Properties predicted by machine learning for known or invented materials (not calculations):

Ni3Sc in Pm-3m, no. 221 / ML-r2SCAN (remark: without LO-TO splitting) / highest optical phonon frequency at Γ 267 cm^-1
Pt3Re/HfO2 / ML-r2SCAN (remark: a learned potential made the glass) / unrelaxed W_sep 1.66 J/m²
Pd6Li2Ge in Fm-3m, no. 225 / ML-r2SCAN / estimated E_gap 0.00 eV
melt-quenched amorphous 50.4La2O3·39.1SiO2·10.5TiO2 / ML-r2SCAN (remark: a learned potential made the glass) / formation energy per atom -3.47 eV/atom
TaNa3S4 in Fdd2, no. 43 / ML-G0W0 with spin-orbit coupling / estimated E_gap 4.40 eV
NiZnP4O12 in P-42_1m, no. 113, (101)-oriented surface, from the bulk band edges / ML-r2SCAN / E_vac − E_VBM 8.55 eV
In3BiS4 in Cc, no. 9, magnesium incorporated on the indium sublattice (MgIn) / ML-r²SCAN+rVV10 with HSE06 band edges (remark: further charges may be stable) / donor level (1+/0) above Ev 0.37 eV
interface between Pt(111) and KCl(001) (rock salt structure) / ML-r²SCAN+rVV10 with HSE06 band edges / electron barrier height 3.73 eV
melt-quenched amorphous 66.4Nb2O5·20.6La2O3·13.1HfO2 / ML-r2SCAN (remark: a learned potential made the glass) / εs 22.7
Zn2Pt2La in P4/mmm, no. 123 / ML-r2SCAN / estimated E_gap 0.00 eV
hydrogen in ruthenium at 550 K / ML-r2SCAN / free energy change per solute atom on segregation from the bulk to grain boundaries -0.51 eV
amorphous In51Zn33Si16 oxide / ML-r²SCAN+rVV10 (remark: a learned potential made the glass) / mass density 5.79 g/cm3